Approximate values from a learned model for materials that may not exist:

Formula & Symmetry & Case & Functional & Formation energy E$_{f}$ [eV] \\
\hline
orthorhombic Nb$_{3}$AgHg$_{2}$ & Cmmm & neutral Ag vacancy (V$_{Ag}$), Ag-rich & ML-DFT (r2SCAN) & 1.31 \\
monoclinic Pr$_{4}$Ga$_{2}$O$_{9}$ & P2$_{1}$/c & neutral O vacancy (V$_{O}$), O-rich & ML-DFT (r2SCAN) & 4.43 \\
cubic Ti$_{6}$Ir$_{7}$Sb$_{16}$ & Fm$\bar{3}$m & neutral Sb vacancy (V$_{Sb}$), Sb-rich & ML-DFT (r2SCAN) & 1.15 \\
monoclinic CeZrZnN$_{3}$ & C2/m & neutral N vacancy (V$_{N}$), N-rich & ML-DFT (r2SCAN) & 2.59 \\
triclinic Sr$_{2}$Zn$_{4}$FeAs$_{4}$P$_{4}$ & P$\bar{1}$ & neutral As vacancy (V$_{As}$), As-rich & ML-DFT (r2SCAN) & 1.54 \\
orthorhombic CdTiN$_{2}$ & Pna2$_{1}$ & neutral N vacancy (V$_{N}$), N-rich & ML-DFT (r2SCAN) & 2.99 \\
LiCu7Ga8O16 & P1 & neutral Cu vacancy, Cu-rich & ML-DFT (r2SCAN) & -0.10 \\
tetragonal Bi$_{4}$AsSe$_{7}$ & P4/mmm & neutral Se vacancy (V$_{Se}$), Se-rich & ML-DFT (r2SCAN) & 0.59 \\